Estimated by a model fitted to DFT

ML-predicted r2SCAN+rVV10 run on Al(111)/Si-terminated W₅Si₃(110) interface (remark: this method has passed no lab check, and failed one on pairs that react) finished: work of separation (WoS) = 2.13 J m-2
ML-predicted r2SCAN+rVV10 run on TaN(101̄0) [P6̄2m] on a Ti₂O₃(0001) substrate finished: work of interfacial separation = 3.49 J m-2
ML-predicted r2SCAN+rVV10 run on Fm-3m Au(110) on Pm-3m RuAl(110) finished: work of interfacial separation = 3.29 J m-2
ML-predicted r2SCAN+rVV10 run on Bi(0001)/CeO₂(110) interface (remark: this method failed a lab check: a work of adhesion's change between two substrates) finished: work of separation (WoS) = 0.47 J m-2